Predictions of a model fitted to DFT for known or invented materials (not calculations):

Crystal, Space group, System, Method, Remark, Result
GdTlS2, P-1, at 300 K, ML-r²SCAN+rVV10, -, isotopically pure lattice thermal conductivity 1.2 W/(m K)
BeZn3Se4, I-42m, Al_Zn center, ML-hybrid DFT (HSE06), further charges may be stable, transition level above valence band (+1/0) 3.0 eV
SrPtGa4, P-6m2, -, ML-DFT (r2SCAN), -, shear modulus 39 GPa
LaCuO3(01-12) (R-3c)/BaMg2As2(0001) (P-3m1) interface, -, -, ML-r²SCAN+rVV10 with HSE06 band edges, this method failed a lab check, electron barrier 1.0 eV
GdAl2Si2, P-3m1, (10-11) surface, ML-DFT (r2SCAN), -, work function 3.5 eV
GaBAs2, I-42d, temperature: 300, ML-DFT (r2SCAN), -, mean lattice thermal conductivity with one isotope of each element at 300 K by the Boltzmann equation in r2SCAN 52 W/(m K)
thulium orthochromite, Pnma, -, ML-r²SCAN+U and HSE06, -, static dielectric constant 15
Pt, Fm-3m, dilute Ti solute, ML-DFT (r2SCAN), -, heat of solution from its element -4.1 eV
PuLa3K3O8, R-3m, -, ML-DFT (r2SCAN), -, mean electron effective mass 10 m_e
BiNiSc, F-43m, "neutral Vac_Sc center, Sc-rich", ML-r²SCAN+rVV10, -, formation energy 2.8 eV
Y4PdSi3, Pmm2, -, ML-DFT (r2SCAN), -, estimated band gap 0.0 eV
"ZnTe/In0.1875Al0.8125As0.6875Sb0.3125 heterojunction, coherently strained to (001)-oriented GaAs", -, -, ML-HSE06 + spin-orbit coupling, this method failed a lab check, hole barrier from the first layer into the second 0.1 eV